Values estimated by a neural network (not first-principles results)

ML-PBEsol with spin–orbit coupling gives Bi4Lu5Se (I4/mmm) a ρ(300 K) of 47 μΩ-cm.

ML-r2SCAN gives V2CS (P63/mmc) a ρ(300 K) of 50 μΩ-cm.

ML-r2SCAN predicts that Ba3NSe (C2/c) has a ρ(300 K) of 130 μΩ-cm.

ML-r2SCAN gives Pd5BaSi3 (Cmcm) a ρ(300 K) of 48 μΩ-cm.

ML-r2SCAN predicts that Ti5CN3 (R3) has a ρ(300 K) of 44 μΩ-cm.

ML-PBEsol with spin–orbit coupling gives Ba16SbTe7I12 (Cmm2) a ρ(300 K) of 58 μΩ-cm.

ML-r2SCAN predicts that Fe2Co6Ni7Pt12 (I4mm) has a ρ(300 K) of 7 μΩ-cm.

ML-r2SCAN gives Ni9MnTa2 (P4/mmm) a ρ(300 K) of 27 μΩ-cm.